# Approximate values from a learned model for materials that may not exist

Calculations on the (10-1) surface of GeS2 (P21/c) (from the bulk band edges) with ML-HSE06 yield an ionization potential (IP) of 7.24 eV.

Calculations on the (010) surface of BaB2Se4 (Cc) (from the bulk band edges) with ML-HSE06 yield an ionization potential (IP) of 5.89 eV.

Calculations on a (1 1 0)-oriented Ag4UO5 surface (I4/m) (from the bulk band edges) with ML-HSE06 yield an ionization potential (IP) of 6.02 eV.

With ML-HSE06, we obtain for the (0001) surface of SrPtTeO6 (P312) (from the bulk band edges) an ionization potential (IP) of 4.71 eV.

Calculations on a (1 1 0)-oriented Sr2GaO3Cl surface (P4/nmm) (from the bulk band edges) with ML-HSE06 yield an ionization potential (IP) of 6.38 eV.

With ML-HSE06, we obtain for a (0 0 1)-oriented HgBaTe2 surface (P-4m2) (from the bulk band edges) an ionization potential (IP) of 5.53 eV.

Calculations on a (0 0 1)-oriented Rb2Sn3O7 surface (P-1) (from the bulk band edges) with ML-r2SCAN+U yield an ionization potential (IP) of 4.89 eV.

With ML-r²SCAN, we obtain for a (0 0 1)-oriented NiInBO4 surface (Cmcm) (from the bulk band edges) an ionization potential (IP) of 5.53 eV.

With ML-r2SCAN+rVV10, we obtain for a (2 1 1)-oriented Ag2CdSiTe4 surface (I-42m) (from the bulk band edges) an ionization potential (IP) of 5.22 eV.

Calculations on a (1 1 0)-oriented SrGaAlS4 surface (P4/nbm) (from the bulk band edges) with ML-r2SCAN+rVV10 yield an ionization potential (IP) of 4.66 eV.

Calculations on a (1 3 1)-oriented AcLaS4 surface (P-1) (from the bulk band edges) with ML-HSE06 yield an ionization potential (IP) of 5.38 eV.

Calculations on a (1 0 0)-oriented SrAl4O7 surface (Pnma) (from the bulk band edges) with ML-HSE06 yield an ionization potential (IP) of 7.08 eV.

With ML-HSE06, we obtain for the (10-1) surface of K6Ba3NpPbS10 (P21/c) (from the bulk band edges) an ionization potential (IP) of 4.45 eV.

With ML-HSE06, we obtain for a (1 1 0)-oriented ordered LiAlSe1.5S0.5 surface (C2) (from the bulk band edges) an ionization potential (IP) of 6.89 eV.

With ML-HSE06, we obtain for a (1 0 -1)-oriented Ca3TaNO6 surface (C2) (from the bulk band edges) an ionization potential (IP) of 5.39 eV.

Calculations on a (1 0 0)-oriented Ca2Ce3O8 surface (C2/m) (from the bulk band edges) with ML-r²SCAN yield an ionization potential (IP) of 4.63 eV.

With ML-r2SCAN+rVV10, we obtain for a (1 0 0)-oriented Sr2HfTe2S2 surface (I4/mmm) (from the bulk band edges) an ionization potential (IP) of 4.75 eV.

With ML-HSE06, we obtain for a (1 1 1)-oriented CsScRu(CN)6 surface (F-43m) (from the bulk band edges) an ionization potential (IP) of 6.70 eV.

With ML-r²SCAN, we obtain for the (010) surface of Sc2Ti2O7 (C2/m) (from the bulk band edges) an ionization potential (IP) of 6.97 eV.

Calculations on a (1 1 -1)-oriented ordered MgSnSb0.5P1.5 surface (C2) (from the bulk band edges) with ML-HSE06 yield an ionization potential (IP) of 5.35 eV.

With ML-r²SCAN, we obtain for a (10-11)-oriented AlGeO3 surface (P-31m) (from the bulk band edges) an ionization potential (IP) of 7.05 eV.

Calculations on a (1 0 0)-oriented CsMg3ZnP3 surface (Pmm2) (from the bulk band edges) with ML-r²SCAN yield an ionization potential (IP) of 3.86 eV.

With ML-HSE06, we obtain for a (1 0 0)-oriented Al3Bi5O12 surface (Amm2) (from the bulk band edges) an ionization potential (IP) of 6.09 eV.

With ML-r²SCAN, we obtain for a (0 1 -1)-oriented Li4UO5 surface (P-1) (from the bulk band edges) an ionization potential (IP) of 5.64 eV.